Surrogate-model predictions for materials that may not exist (not simulated directly):

ML-r²SCAN+rVV10 run on CaBi2S4 (R-3m) finished: E_form = -1.01 eV per atom
ML-r²SCAN run on melt-quenched amorphous Ga26.8Y13.2O60 (remark: a learned potential made the glass) finished: energy of formation (E_form) = -2.70 eV per atom
ML-r²SCAN run on Sc2TiZnC (1 1 2) surface (P4/mmm) finished: WF = 3.21 eV
ML-r²SCAN run on Zn8CuAu2 (3 1 -1) surface (C2/m) finished: surface formation energy = 0.86 J/m²
ML-HSE run on Te2SO7 (Pmn2_1), Te-site vanadium (remark: further charges may be stable) finished: E(+/0) - E_VBM = 1.35 eV
ML-r²SCAN run on YGe/diamond(001) finished: interfacial energy = 3.62 J/m²
ML-r²SCAN with HSE06's shift run on amorphous In91Sb6W3 oxide (remark: a learned potential made the glass; this method failed a lab check) finished: estimated Tauc bandgap Eg = 2.25 eV
ML-r²SCAN run on Zn8Cr2Co5Ni5 (Fmmm) finished: E_form = -0.04 eV per atom